crystalline RuMo on amorphous HfSiO4 was studied in ML-r²SCAN (remark: a learned potential made the glass), where its W_sep (unrelaxed) equals 1.69 J m⁻².
Within ML-r²SCAN, Ta₂Hf₂N₃ (C2/m) is found to have a Drude plasma energy ħΩ_p of 4.24 eV.